Surrogate-model predictions

crystal	symmetry	system	theory	remark	result
β-Ga₂O₃	#12	hafnium–chlorine defect pair (Hf_Ga–Clᵢ)	estimated HSE06	shallow levels aren't counted	(1+/0) charge transition level below the CBM 1.2 eV
c-BN	-	sulfur–strontium defect pair (SN–SrB)	ML-estimated HSE06	shallow levels aren't counted	(2+/1+) charge transition level below the CBM 5.2 eV
rutile GeO₂	-	tungsten–chlorine defect pair (W_Ge–Clᵢ)	ML-predicted HSE06	shallow levels aren't counted	(3+/1+) charge transition level below the CBM 1.66 eV
HfO2	Pca21	Li on Hf's site next to interstitial vanadium (V, which isn't a vacancy)	ML-estimated HSE06	shallow levels aren't counted	(3−/4−) charge transition level below the CBM 0.52 eV
alpha-Al2O3	R-3c	W on Al's site next to interstitial Na	surrogate HSE06	shallow levels aren't counted	(3+/2+) charge transition level below the CBM 5.14 eV